Output of a DFT surrogate for possibly hypothetical materials (not first-principles results)

In2TiO5 in Cmcm, Al-for-Ti substitution (Al(Ti)); ML-r2SCAN with HSE06 band edges (remark: further charges may be stable); E(0/−1) - E_VBM 1.20 eV
ordered Hg0.5Zn0.5S in Pmn2_1, Li-for-Hg substitution (Li(Hg)); ML-r2SCAN with HSE06 band edges (remark: further charges may be stable); E(0/−1) - E_VBM 0.03 eV